Properties predicted by machine learning (not first-principles results).

Crystal, Symmetry, Theory, Bulk modulus [GPa]
Sc3Ru2Rh, P4/mmm, ML-DFT-r2SCAN, 150
PbY3O2, P63/mmc, ML-DFT-r2SCAN, 101
Ga6Rh2Pt, P-3m1, ML-DFT-r2SCAN, 132
VP2O6, C2/c, ML-r2SCAN+U, 78